HgHf2S4 (space group Cm) was studied in ML-r2SCAN+rVV10, where its isotope-pure κ_ph at T = 300 K, averaged over directions (BTE, r2SCAN) equals 2.97 W m⁻¹ K⁻¹. Within ML-r2SCAN, BLiP4O12 (space group C2/c) (at 300 K) is found to have a lattice thermal conductivity κ_l in the absence of isotopic disorder of 3.02 W m⁻¹ K⁻¹.